Output of a DFT surrogate for possibly hypothetical materials.

formula, symmetry, system, functional, remark, transition level above valence band (0/-1) [eV]
Be6Hg5S10O, I-42d, Co_{Hg} center, ML-DD-RSH-CAM, further charges may be stable, 2.8
SiAg9Hg15P7S32, Pmn21, Ag vacancy, ML-r2SCAN with HSE06 band edges, further charges may be stable, 0.1